Estimates, from a fitted model

Columns: ML-estimated dielectric constant ε_∞; ML-estimated band gap [eV]; ML-estimated Debye temperature [K]
SbBiO3 [Pnma], 5.6, 2.8, 234
Mn3SnO5, 4.2, 2.8, 463
Gd0.97Sc0.03VO4, 4.1, 3.8, 403
Bi2S1.17O1.83, 11, 1.3, 217
Ni0.93Ca0.07O, 5.1, 3.7, 603
I2HO2Cl3, 4.5, 2.3, 147
CCr2O4 [Fd-3m, No. 227], 4.3, 2.7, 536
Te0.94Se0.06, 25, 0.38, 152